{"formula": "rhombohedral La2Al2CuAu3", "sg": "R-3m", "xc": "ML-DFT (r2SCAN)", "shear modulus [GPa]": 29.1}